Rough figures, taken from calculations and perturbed at random.

[approximate r²SCAN+rVV10 with HSE06 band edges] The CBO (La2Hf2O7 − InAs) for the Fd-3m La2Hf2O7(110)/F-43m InAs(110) heterojunction is about 3.19 eV.
Method: approximate r²SCAN+rVV10 with HSE06 band edges; property: CBO (SiO2 − Mg2Sn); structure: the P41212 SiO2(101)/Fm-3m Mg2Sn(111) heterojunction; value: 1.98 eV.
Turning to R-3m BaGeF6(11-20) on P-4m2 AlInP2(100) [zincblende (110)], the approximate r²SCAN+rVV10 with HSE06 band edges CBO (BaGeF6 − AlInP2) amounts to 0.87 eV.
Method: approximate r²SCAN+rVV10 with HSE06 band edges; property: CBO (LaYO3 − BaMg2As2); structure: Pnma LaYO3(110) on P-3m1 BaMg2As2(0001); value: 2.41 eV.
